Estimates for ideal, clean interfaces

Im-3m K(100) on Pm-3m Ni3Ge(100) was studied in surrogate r²SCAN+rVV10, where its work per unit area to separate the interface into two free surfaces equals 1.28 J/m2.

cubic cesium hexafluorogermanate (110) covered by cubic LaZn(110) was studied in surrogate r²SCAN+rVV10 (remark: this method failed a lab check: work of separation), where its work per unit area to separate the interface into two free surfaces equals 0.52 J/m2.